Surrogate-model predictions

## zinc-blende ZnTe, phosphorus hopping between interstitial positions, 1+ charge state
surrogate hybrid DFT (HSE06) results
migration barrier: 0.6 eV